Output of a DFT surrogate for possibly hypothetical materials (not simulated directly)

Q: What does ML-r2SCAN+rVV10 with HSE06 band edges give for the Ru(10-10)–single-layer GaTe interface (remark: this method failed a lab check)?
A: The electron Schottky barrier is 0.83 eV.